* CuMg<sub>2</sub>AlTe<sub>4</sub> (space group I-4, #82), Nd<sub>Te</sub>, at the defect's most favorable μ limit: ML-r²SCAN+rVV10 with HSE06 band edges (remark: further charges may be stable) formation energy (E<sub>F</sub> = E<sub>g</sub>/2) 4.2 eV
* MoMnSc2 (space group I4122): ML-r²SCAN B<sub>0</sub> 85 GPa
* C<sub>2</sub>(SO<sub>3</sub>)<sub>3</sub> (space group P1, #1), Li<sub>i</sub>: ML-r²SCAN with HSE06 band edges (remark: further charges may be stable) (+1/0) level relative to the valence band maximum 3.0 eV
* Co<sub>4</sub>Ni<sub>15</sub>Ga(0 0 1) (space group P4/mmm, #123): ML-r²SCAN surface energy σ 2.3 J/m^2
* Ge<sub>2</sub>V<sub>9</sub>S<sub>6</sub>(21-31) (space group P-62m, #189): ML-r²SCAN work function Φ 4.2 eV
* NbIr in contact with Si(001), with Se segregation: ML-r²SCAN with HSE06 band edges (remark: this method failed a lab check) electron injection barrier 0.4 eV
* interface of SiGe (Ge content 25%) with SiGe (Ge content 75%) on a (001) In<sub>0.375</sub>Ga<sub>0.625</sub>As substrate: ML-HSE06+SOC (remark: this method failed a lab check) conduction band lineup (second layer measured from the first layer) 0.4 eV
* interface of β-(Al<sub>0.625</sub>Ga<sub>0.375</sub>)<sub>2</sub>O<sub>3</sub> with β-(In<sub>0.125</sub>Ga<sub>0.875</sub>)<sub>2</sub>O<sub>3</sub> on a (−201) β-Al<sub>0.25</sub>Ga<sub>1.75</sub>O<sub>3</sub> substrate: an ML model of a dielectric-dependent hybrid+SOC (remark: this method failed a lab check) valence band lineup (first layer measured from the second layer) -0.4 eV